Estimated by a model fitted to DFT

## crystalline InGaZnO4, with Ga and Zn ordered in rows, Li in place of one Ga atom next to Re at a Zn site
ML-HSE06 results
remark: shallow levels aren't counted
thermodynamic +2/+1 level above the valence band: 1.38 eV